Cd1 Cu2 O8 Pt2 Zn1 in C2/c was studied in ML-r²SCAN and HSE06, where its frequency of the strongest IR mode equals 554 cm-1.